# A fitted model's guesses (not first-principles results)

- Bi3Zn (P63/mmc, hexagonal), pair of Bi_Zn and Zn_Bi antisite defects, charge: 0: ML-r²SCAN energy to exchange two nearby atoms 0.8 eV
- CaHf2O4 (I41/a, tetragonal), pair of Ca_Hf and Hf_Ca antisite defects, charge: 0: ML-r2SCAN+U energy to exchange two nearby atoms 1.1 eV